Values estimated by a neural network for materials that may not exist (not first-principles results)

AgAuIn2S4 (Fmm2), Sr_S, optimal growth conditions for forming the defect; ML-r2SCAN with HSE06 band edges (remark: further charges may be stable); formation energy (EF = Eg/2) 2.90 eV
Zr4AuGaC2 (P-6), (21-30) surface; ML-DFT (r2SCAN); r2SCAN-calculated oxygen adsorption energy ΔE_O -2.72 eV
germanium-silicon-arsenic-tellurium-selenium glass (11 at.% Ge, 16 at.% Si, 39 at.% As, 30 at.% Te and 4 at.% Se); ML-r2SCAN+D3 (remark: a learned potential made the glass); ΔEf 0.05 eV atom⁻¹
As2Cs2MgS6 (Pnnm); ML-DFT (r2SCAN); clamped-ion permittivity ε∞ computed with the r2SCAN functional 4.17
PrOI(001) (P4/nmm)/SrCaGe(100) (Pnma) junction; ML-r2SCAN+rVV10 with HSE06 band edges (remark: 4f levels left out); valence band discontinuity ΔEv (positive if higher in PrOI) -3.80 eV
C15H13F (Cc); ML-r2SCAN+rVV10; average electron effective mass 5.5 m0
TiSb2/H-terminated diamond(001) interface; ML-DFT (r2SCAN); specific interfacial energy 1.00 J/m²
Fe7GaO12 (C2/c), neutral Ga vacancy, Ga-rich; ML-DFT (r2SCAN); formation energy E_f 7.78 eV
amorphous Si54Hf35Zr11 oxide; ML-r2SCAN with HSE06's shift (remark: a learned potential made the glass; this method failed a lab check); estimated E_Tauc 5.83 eV
AlFeIrTi (F-43m), temperature: 300; ML-DFT (r2SCAN); average lattice thermal conductivity κL at 300 K without isotope scattering (Boltzmann transport equation, r2SCAN) 34 W/m-K
Si-Ta-O glass (cation ratio Si:Ta = 57:43); an ML model of a learned potential; mass density 4.20 g/cm3
CaC2 (P2/m), interstitial Ag; an ML model of the study of a defect (r2SCAN, against HSE06's band edges) (remark: further charges may be stable); ΔHf of the defect at EF = E_VBM + Eg/2 in its most favorable growth limit 1.68 eV